Estimates, from a fitted model

# ML-estimated band gap [eV]; ML-estimated bulk modulus K [gigapascals]; ML-estimated melting point [kelvin]; ML-estimated thermal conductivity k [W/(m K)]; ML-estimated formation enthalpy [eV/atom]
FeCuCl4, 1.77, 21.8, 618, 1.8, -0.98
In<sub>0.39</sub>Ga<sub>1.61</sub>ZnSe<sub>4</sub>, 2.32, 45.3, 1343, 2.6, -0.78
Ge<sub>4</sub>S, 0.86, 42.3, 798, 4.2, -0.14
Li<sub>0.47</sub>Cu<sub>0.03</sub>GePb<sub>1.75</sub>S<sub>4</sub>, 1.91, 34.2, 1009, 0.67, -0.58
tetragonal K<sub>1.7</sub>Cs<sub>0.3</sub>La<sub>2</sub>Ti<sub>3</sub>O<sub>10</sub> (space group #139), 3.44, 110, 1835, 1.8, -3.31
LiAgGeAl<sub>2</sub>S<sub>6</sub>, 3.30, 41.1, 1148, 1.0, -0.98
Ce<sub>0.97</sub>Nd<sub>0.03</sub>In<sub>3</sub>S<sub>6</sub>, 1.07, 63, 1398, 1.0, -1.16
KNbS<sub>2</sub>O<sub>7</sub>, 3.73, 24.7, 926, 1.9, -1.98
Bi2O0.22Se2.78, 0.44, 46.0, 943, 0.74, -0.34
Sb1.9Cr0.1Te3, 0.26, 35.3, 840, 1.0, -0.13
Tb4(TeO)3, 1.64, 70, 2044, 2.7, -2.84
Cr0.95S0.05HO2, 2.96, 150, 1533, 4.9, -1.86
Eu<sub>2</sub>V<sub>2</sub>(SO<sub>5</sub>)<sub>3</sub>, 2.48, 63, 1131, 2.9, -2.35
SbH2Ir4O3, 1.20, 156, 1198, 6.9, -0.51
C0.95N0.05, 1.81, 115, 1767, 80, 0.05
rhombohedral K<sub>0.25</sub>Rb<sub>0.75</sub>CrO<sub>2</sub> (space group #166), 2.76, 124, 1804, 3.1, -2.14